| crystal | space group | case | theory | remark | result |
|---|---|---|---|---|---|
| GeCaTaOx glass (Ge:Ca:Ta = 47:30:23) | - | - | ML-r2SCAN+rVV10 | a learned potential made the glass | mass density ρm 5.00 g/cm³ |
| monoclinic Ir4Si5 (100) deposited on rhombohedral SrZrN2 (10-14) | - | - | ML-r2SCAN+rVV10 with HSE06 band edges | this method failed a lab check | φBn -0.25 eV |
| europium americium iodide EuAmI6 | C2/c, #15 | (010) surface plane | ML-r2SCAN+rVV10 | - | work function 6.26 eV |
| intermetallic ZrCoAl3 | Pnma, #62 | (013) surface plane | ML-RPBE | - | CO adsorption energy (RPBE) -1.87 eV |